Neural-network predictions

Fe₃GeNbSc (P6₃mc)
functional: ML-DFT (r2SCAN)
plasma frequency: 1.87 eV

Al₁₄NdSc₇Sn₂ (P4̄m2), (001) slab
functional: ML-DFT (r2SCAN)
work function: 3.58 eV

HgHf3O7 (Cc)
functional: ML-hybrid DFT (HSE06)
static permittivity: 29.2

Cu₆Si₅ (P2₁/m), (102̄) slab
functional: ML-DFT (r2SCAN)
work function: 4.65 eV

Hf5Sn4 (P63/mcm), (10-10) surface
functional: ML-RPBE
adsorption energy of H by RPBE: -1.08 eV

BiH₁₂N₁₂O₃ (P1̄)
functional: ML-hybrid DFT (HSE06)
predicted band gap: 3.64 eV

Ru(0001) on Ca-ended CaTiO3(010) (orthorhombic perovskite structure)
functional: ML-r²SCAN+rVV10 with HSE06 band edges
electron barrier: 1.05 eV

CrFeSb₂Sr (P1)
functional: ML-DFT (r2SCAN)
shear modulus: 23.8 GPa

C12H11NO2P (P-1)
functional: ML-r²SCAN+rVV10
mean electron mass: 6.5 m_e

interface of β-(In₀.₂₅Ga₀.₇₅)₂O₃ with β-(Al₀.₇₅In₀.₂₅)₂O₃, strained to β-AlGaO₃ (001)
functional: an ML model of a dielectric-dependent hybrid with spin–orbit coupling
remark: this method failed a lab check
hole barrier from the first layer into the second: 0.40 eV

ZrBi/6H-SiC(0001̄)
functional: ML-r²SCAN with HSE06 band edges
remark: this method failed a lab check
electron barrier: 1.22 eV

anti-rutile-type Ti₂N(111)–Au(111) interface
functional: ML-r²SCAN+rVV10
remark: this method failed a lab check
work of separation: 2.73 J/m²